Formula; Symmetry; Functional; Remark; Estimated bandgap energy [eV]
Cs3AlP2; P2_1/c, No. 14; ML-hybrid DFT (HSE06); -; 1.72
Mg2OsTcO6; R3, No. 146; ML-hybrid DFT (HSE06); -; 1.41
Ba2ScInSe5; Cmc2_1, No. 36; ML-hybrid DFT (HSE06); -; 2.15
Co2Sn3S3; P3_221, No. 154; ML-hybrid DFT (HSE06); -; 0.91
TaNbO4; C2/m; ML-hybrid DFT (HSE06); -; 0.68
C12H10Cl2Cr2Rh2; P2_1/c, No. 14; ML-hybrid DFT (HSE06); -; 2.56
CuK2Br6; R3, No. 146; ML-hybrid DFT (HSE06); -; 0.46
K2TeSe4; C2/m, No. 12; ML-hybrid DFT (HSE06); -; 1.50
Mn6Bi2Se9; P-31m, No. 162; ML-hybrid DFT (HSE06); -; 1.41
Rb2KH3; Immm, No. 71; ML-hybrid DFT (HSE06); -; 4.04
LaTaFe2O7; P-1, No. 2; ML-DD-r2SCANH; -; 3.60
K3Ag2GeTe10; C2/m, No. 12; ML-hybrid DFT (HSE06); -; 0.00
HfGeO4; I4_1/a, No. 88; ML-DD-RSH-CAM with spin-orbit coupling; -; 7.55
CaCu2SiSeS3; Cm; ML-HSE06+D3; -; 2.82
ErCoO3; P-1, No. 2; ML-PBE0; 4f levels left out; 3.70
Ca3B2N4; R-3m, No. 166; ML-hybrid DFT (HSE06); -; 3.61
C12H24S4; P2_1, No. 4; ML-HSEsol; -; 5.27
ordered As2Te1.5S1.5; R-3m, No. 166; ML-HSE06 with spin-orbit coupling; -; 0.52
BaCuScSe3; P2_1/m, No. 11; ML-HSE06+D3; -; 1.27
HfZrBe8N8; P1; ML-DD-RSH-CAM with spin-orbit coupling; -; 3.95
Ca3Bi2S4F4; I4/mmm, No. 139; ML-hybrid DFT (HSE06); -; 1.33
ordered Ge0.5Si0.5As; Pm, No. 6; ML-GW (G0W0@r2SCAN); -; 1.81
Ru2PdIn4Sn; P42/m; ML-hybrid DFT (HSE06); -; 0.00
SrMgMnF6; P-31c, No. 163; ML-hybrid DFT (HSE06); -; 5.53
ordered Mg0.25Zn0.75S; R3, No. 146; ML-hybrid DFT (HSE06); -; 3.61
Tl3As; Pm-3m, No. 221; ML-hybrid DFT (HSE06); -; 0.00
MgAg2In3; P-4m2, No. 115; ML-hybrid DFT (HSE06); -; 0.00
ScTaS4; C2/c, No. 15; ML-hybrid DFT (HSE06); -; 1.70
CrTaMoO6; C2/c; ML-hybrid DFT (HSE06); -; 1.37
ZnLa2O4; C2/c, No. 15; ML-DD-r2SCANH; -; 5.54
Sc4Co3Al16; P4/mmm, No. 123; ML-hybrid DFT (HSE06); -; 0.00
CeFeSbO; Immm, No. 71; ML-hybrid DFT (HSE06); -; 0.06